Surrogate-model predictions

Task: estimate the ML-predicted r²SCAN+rVV10 result for a hexagonal AuSn (0001)/C49 ZrSi2 (010) stack.
Answer: work of interfacial separation 2.88 J/m^2

Q: What does ML-predicted r²SCAN+rVV10 give for a cubic SrN2O6 (100)/orthorhombic MoO3 (100) stack?
A: The work of interfacial separation is 0.23 J/m^2.